Machine-learning estimates, not calculations

I4/mcm Mo5Si3(100) on Pnma Ca2Si(001) / ML-r2SCAN+rVV10 (remark: this method failed a lab check: work of separation) / work of interfacial separation 2.12 J/m^2
film of CuAl$_{2}$(110) (I4/mcm) on BaMoO$_{3}$(111) (Pm$\bar{3}$m) / ML-r2SCAN+rVV10 / work of interfacial separation 2.43 J/m^2
film of TmIn$_{3}$(100) (Pm$\bar{3}$m) on 4H SiC(0001)A / ML-r2SCAN+rVV10 (remark: this method failed a lab check: work of separation) / work of interfacial separation 3.37 J/m^2
film of Ta$_{2}$Se(001) (P4/nmm) on FePt(001) (P4/mmm) / ML-r2SCAN+rVV10 / work of interfacial separation 1.73 J/m^2
film of Ti$_{3}$AlC(100) (Pm$\bar{3}$m) on MgSiAs$_{2}$(001) (I$\bar{4}$2d) / ML-r2SCAN+rVV10 (remark: this method failed a lab check: work of separation) / work of interfacial separation 2.41 J/m^2
film of Mo$_{2}$GaC(0001) (P6$_{3}$/mmc) on KErTe$_{2}$(10$\bar{1}$4) (R$\bar{3}$m) / ML-r2SCAN+rVV10 (remark: this method failed a lab check: work of separation) / work of interfacial separation 1.84 J/m^2
P63/mcm Zr5Ge3(0001) on R-3m Bi2Se3(0001) / ML-r2SCAN+rVV10 (remark: this method failed a lab check: work of separation) / work of interfacial separation 2.52 J/m^2
Pnma SrNbO3(101) on Im-3m W(110) / ML-r2SCAN+rVV10 / work of interfacial separation 2.89 J/m^2
Pm-3n Mo3Ge(111) on R-3m Ba2NF(0001) / ML-r2SCAN+rVV10 (remark: this method failed a lab check: work of separation) / work of interfacial separation 1.43 J/m^2
Au(001) on Nb2C(0001) (anti-CdI2 structure) / ML-r2SCAN+rVV10 (remark: this method has passed no lab check, and failed one on pairs that react) / work of separation (WoS) 4.22 J/m^2
NiAl(110)/matlockite-type LaOCl(001) interface / ML-r2SCAN+rVV10 (remark: this method failed a lab check: a work of adhesion's change between two substrates) / work of separation (WoS) 0.31 J/m^2
Im-3m Li(100) on C2/m TaAs2(10-1) / ML-r2SCAN+rVV10 / work of interfacial separation 2.02 J/m^2